Estimated by a model fitted to DFT

Calculations on P63/mmc Ti3SiC2(0001) on P63/mmc Pt2B(0001) with ML-r2SCAN+rVV10 yield a W_sep of 6.2 J m⁻².
Calculations on BeO(10-10) with a Ba2NF(10-14) overlayer with ML-r2SCAN+rVV10 yield a W_sep of 0.5 J m⁻².
Calculations on NaYS2(10-14) with a W2B(211) overlayer with ML-r2SCAN+rVV10 (remark: this method failed a lab check: work of separation) yield a W_sep of 1.6 J m⁻².
Calculations on HfS2(0001) with a Tc(0001) overlayer with ML-r2SCAN+rVV10 (remark: this method failed a lab check: work of separation) yield a W_sep of 1.5 J m⁻².
Calculations on ZnSnF6(01-12) with a DyH2(110) overlayer with ML-r2SCAN+rVV10 (remark: this method failed a lab check: work of separation) yield a W_sep of 2.9 J m⁻².
With ML-r2SCAN+rVV10, we obtain for Hf2Te(001) with a hexagonal C(0001) overlayer a W_sep of 0.4 J m⁻².
With ML-r2SCAN+rVV10, we obtain for SnWO4(010) with a Li2PdO2(001) overlayer a W_sep of 0.5 J m⁻².
Calculations on RbI(110) with an AlB2-type YSi2(10-10) overlayer with ML-r2SCAN+rVV10 (remark: this method failed a lab check: work of separation) yield a W_sep of 0.3 J m⁻².